Surrogate-model predictions

ML-HSE06 predicts that a complex of one I atom in place of a host N atom and the Hf-on-Ga substitution at nearest-neighbour separation in wurtzite GaN (P63mc) has a binding energy with pair and constituents neutral of 0.21 eV.

ML-estimated HSE06 predicts that K at a site normally held by Si and Br occupying one O site side by side in α-quartz SiO2 (remark: shallow levels aren't counted) has a depth of the +1/0 level below the CBM of 6.69 eV.

ML-predicted HSE06 predicts that the Na_Al-Cu_i complex in alpha-Al2O3 (R-3c) (remark: shallow levels aren't counted) has a +2/+1 level relative to the VBM of 0.69 eV.

estimated HSE06 gives In at a site normally held by Hf with Fe on the Hf sublattice as its nearest neighbour in monoclinic HfO2 (P21/c) a binding energy with the Fermi level at the conduction band's bottom of -0.34 eV.

ML-estimated HSE06 gives the 1NN complex of the Li interstitial with substitutional La on the Sn site in cassiterite (SnO2) (remark: shallow levels aren't counted) a (+1/0) level measured from the valence band maximum of 0.46 eV.

surrogate HSE06 gives a complex of Sc substituting for Al and W on the Al sublattice at nearest-neighbour separation in wurtzite AlN (remark: shallow levels aren't counted) a position of the 0/-1 level above the VBM of 4.74 eV.

surrogate HSE06 gives F on Te's site next to Zn on Te's site in zinc-blende ZnTe a reaction energy gain for F_Te(+1) + Zn_Te(+2) → F_Te–Zn_Te(+3) of -0.2 eV.

estimated HSE06 predicts that C on Si's site next to interstitial Cl in 4H-SiC has an equilibrium binding energy at the valence band's top of 1.52 eV.

ML-estimated HSE06 predicts that Nb on In's site next to Sr on In's site in crystalline InGaZnO4, with Ga and Zn ordered in rows has a complex binding energy with E_F at the valence band's top of 0.16 eV.

ML-HSE06 gives a complex of Mg on the La site and interstitial Na in hexagonal La2O3 a pair binding energy (Mg_La(-1) + Na_i(+1) → Mg_La–Na_i(0)) of 0.62 eV.

ML-predicted HSE06 predicts that mobile interstitial Sn in the +2 charge state in LaAlO3 (R-3c) (rhombohedral) has a kinetic barrier to long-range diffusion of 1.53 eV.

ML-HSE06 predicts that an extra N atom between lattice sites paired with one Na atom in place of a host Zn atom at nearest-neighbour distance in zinc-blende ZnS (F-43m) has a neutral binding energy of 1.81 eV.

ML-HSE06 gives N occupying one O site and an extra C atom between lattice sites side by side in argutite (GeO2) (remark: shallow levels aren't counted) a transition level below conduction band (0/-1) of 0.04 eV.

ML-HSE06 predicts that Zn on the Ti sublattice immediately neighbouring one C atom in place of a host O atom in rutile TiO2 (remark: shallow levels aren't counted) has a transition level above valence band (+6/+4) of 0.41 eV.

estimated HSE06 predicts that one Ti atom in place of a host Cu atom immediately neighbouring the Be interstitial in cuprite Cu2O has a neutral binding energy of 0.14 eV.

surrogate HSE06 predicts that an extra Ni atom between lattice sites as a nearest neighbour of an empty Ga lattice site in β-Ga2O3 has a reaction energy gain for v_Ga(-3) + Ni_i(+2) → v_Ga–Ni_i(-1) of 4.44 eV.

estimated HSE06 predicts that a single Cu interstitial in the first coordination shell of Zn at a site normally held by In in zinc-blende InP (F-43m) has a stabilization energy of the pair in Zn_In(-1) + Cu_i(+1) → Zn_In–Cu_i(0) of 0.52 eV.

estimated HSE06 gives a S_O substitution paired with a Si atom occupying a Hf site in hafnon, HfSiO4 a neutral binding energy of 1.61 eV.

estimated HSE06 predicts that Zn substituting for Si paired with a N atom at an interstitial site in silicon (remark: shallow levels aren't counted) has a transition level above valence band (0/-1) of 0.48 eV.

surrogate HSE06 predicts that the nearest-neighbour pair of Cl substituting for O and substitutional Cl on the O site in litharge-type SnO has an equilibrium binding energy at the conduction band's bottom of -0.13 eV.

ML-HSE06 predicts that the Li_Sc-Mo_Sc complex in bixbyite Sc2O3 has a binding energy (attraction positive) for Li_Sc(-1) + Mo_Sc(+3) → Li_Sc–Mo_Sc(+2) of 1.11 eV.

ML-HSE06 gives the In_Si-V_N pair in beta-Si3N4 (remark: shallow levels aren't counted) a transition level above valence band (-1/-2) of 3.91 eV.

ML-HSE06 gives a complex of one Al atom in place of a host Ge atom and one Cu atom in an interstitial position at nearest-neighbour separation in germanium a binding energy (positive if they attract) (Fermi level at the conduction band's bottom) of 0.42 eV.

surrogate r2SCAN predicts that N migration by the vacancy mechanism in YF3 (Pnma) (orthorhombic, on F's site, paired with a vacancy of F, charge -1) has a hopping barrier for long-range diffusion of 0.87 eV.